Compound	Symmetry	Method	Predicted energy gap [eV]
LiPbRhO₄	P2/m	ML-DD-RSH-CAM with spin-orbit coupling	2.40